Machine-learning estimates, not calculations

surrogate HSE06 predicts that a Li_i interstitial beside a Se_Si substitution in diamond cubic Si (Fd-3m) (remark: shallow levels aren't counted) has a thermodynamic charge transition level (+1/0) from the valence band of 1.09 eV.
estimated HSE06 predicts that Ta occupying one Ga site adjacent to one Zn atom in place of a host Ga atom in β-Ga2O3 (C2/m) (remark: shallow levels aren't counted) has a E(+1/0) − E_VBM of 3.79 eV.
surrogate HSE06 gives a complex of sulfur in place of one oxygen atom and a Be_i interstitial in polar orthorhombic HfO2 a binding energy (attraction positive) for S_O(-1) + Be_i(-2) → S_O–Be_i(-3) of 0.53 eV.
ML-HSE06 gives a complex of the F interstitial and Nb on the Si sublattice at nearest-neighbour separation in low quartz (SiO2) a pair binding energy (Nb_Si(-1) + F_i(-1) → Nb_Si–F_i(-2)) of -0.03 eV.
ML-estimated r2SCAN predicts that N migration by the vacancy mechanism in SiC (F-43m) (3C, on C's site, paired with a vacancy of C, charge +3) has an activation energy for migration of 4.76 eV.
surrogate HSE06 predicts that the Li_Al-Cu_i complex in rhombohedral LaAlO3 has a binding energy for all-neutral constituents of 7.11 eV.
estimated HSE06 gives substitutional Zr on the Ga site and substitutional Lu on the Ga site side by side in zinc-blende GaAs a stabilization energy of the pair in Lu_Ga(0) + Zr_Ga(+1) → Lu_Ga–Zr_Ga(+1) of 0.02 eV.
ML-estimated HSE06 predicts that a nearest-neighbor pair of sulfur replacing an oxygen atom and sodium in place of one indium atom in bixbyite In2O3 (Ia-3) (remark: shallow levels aren't counted) has a +2/0 ionization level above the VBM of 1.79 eV.
ML-estimated HSE06 gives the Al_La-Ni_i complex in hexagonal La2O3 a fixed-charge binding energy for Al_La(0) + Ni_i(+3) → Al_La–Ni_i(+3) of 0.99 eV.
ML-predicted HSE06 predicts that the 1NN complex of one Te atom in place of a host Sb atom with one Br atom in place of a host Sb atom in zinc-blende GaSb (F-43m) (remark: shallow levels aren't counted) has a transition level above valence band (+1/-1) of 0.76 eV.
estimated HSE06 gives Ca at a site normally held by Ga as a nearest neighbour of substitutional Hf on the Ga site in wurtzite GaN a binding energy in the neutral charge state of 3.28 eV.
estimated HSE06 predicts that a single Be interstitial directly beside the S-on-N substitution in β-Si3N4 has a neutral complex dissociation energy of 1.03 eV.
ML-estimated HSE06 predicts that Re at a site normally held by Ga and Re substituting for Ga side by side in zinc-blende GaP has a binding energy of the complex formed via Re_Ga(-1) + Re_Ga(0) → Re_Ga–Re_Ga(-1) of 0.56 eV.
ML-HSE06 predicts that one Lu atom in place of a host Hf atom next to In occupying one Zr site in Hf0.5Zr0.5O2 in hafnia's polar orthorhombic form, with Hf and Zr in alternate (001) planes has a neutral-state association energy of 0.79 eV.
ML-estimated HSE06 predicts that Ca on Zr's site next to In on Zr's site in monoclinic ZrO2 has an energy lowering upon pairing, Ca_Zr(-2) + In_Zr(-1) → Ca_Zr–In_Zr(-3) of -0.27 eV.
estimated HSE06 gives substitutional Be on the Sc site directly beside the Zn_Sc substitutional defect in cubic Sc2O3 (Ia-3) a defect-pair binding energy for Be_Sc(-1) + Zn_Sc(-3) → Be_Sc–Zn_Sc(-4) of -0.1 eV.